Within ML-r²SCAN+rVV10, amorphous In39Mg24Ga19Sn18 oxide (remark: a learned potential made the glass) is found to have a formation energy of -2.04 eV/atom.
Within ML-r²SCAN+rVV10, amorphous Hf64Ta36 oxynitride with 17% N (remark: a learned potential made the glass) is found to have a formation energy of -3.13 eV/atom.